Estimates from a network trained on simulations for materials that may not exist (not calculations)

We ran ML-DFT-r2SCAN on CaZrP2 in #92 (remark: without LO-TO splitting) and found that its top optical phonon is 353 cm⁻¹.

When a Sr0.5Ba0.5ZrO3/KNbO3 heterostructure (substrate: KTaO3(001)) is calculated with an ML model of a dielectric-dependent hybrid with spin–orbit coupling (remark: this method failed a lab check), the electron barrier from the first layer into the second is -2.26 eV.

We ran ML-r2SCAN with HSE06's shift on amorphous Se48Ti39Al13 oxide (remark: a learned potential made the glass; this method failed a lab check) and found that its predicted Tauc gap is 4.07 eV.

We ran ML-DFT-HSE06 on TaNS in #166 and found that its predicted band gap is 1.37 eV.

When the (010) surface of LiYAu in Cmcm is calculated with ML-r2SCAN+rVV10, the work function is 2.89 eV.

We ran an ML model of a learned potential on Te0.62Se0.19As0.11Ge0.08 glass and found that its density is 5.22 g/cm³.

We ran ML-r2SCAN+rVV10 on the Nb3S4(10-10) [P63/m]/BiTaO4(010) [Pnna] interface (remark: this method failed a lab check) and found that its work of separation is 1.46 J/m².

When Ru3Y in contact with Al2O3 is calculated with ML-DFT-r2SCAN (remark: a learned potential made the glass), the unrelaxed work of separation is 2.55 J/m².

We ran ML-r2SCAN+rVV10 on the (001) surface plane of GaGeBr3 in #63 and found that its ionization potential is 5.92 eV.

We ran ML-r2SCAN with HSE06 band edges on Sb on S's site in CaSc2S4 in Pnma (in the growth that favours it most) (remark: further charges may be stable) and found that its formation energy with Fermi level in mid gap is 1.89 eV.

When N on S's site in Ag2MgSiSe3S in Cm is calculated with ML-DFT-HSE06 (remark: further charges may be stable), the transition level above valence band (0/-1) is 0.24 eV.

When SrLa2Al2O7 in #139 (evaluated at temperature T = 300 K) is calculated with ML-DFT-r2SCAN, the isotopically pure lattice thermal conductivity is 7.7 W/(m K).

When amorphous Si64Mg29Sc7 oxide is calculated with ML-DFT-r2SCAN (remark: a learned potential made the glass), the predicted gap with tail states is 4.36 eV.

When the (102) surface plane of Ni5VGe in #123 is calculated with ML-DFT-r2SCAN, the work function is 4.79 eV.

We ran an ML model of a dielectric-dependent hybrid with spin–orbit coupling on a PbSnO3/Ag0.5Na0.5NbO3 heterostructure (substrate: KTaO3(001)) (remark: this method failed a lab check) and found that its electron barrier from the first layer into the second is -0.51 eV.

We ran ML-RPBE on the (110) surface plane of Pd6Tl2B in #123 and found that its adsorption energy of C by RPBE is 2.97 eV.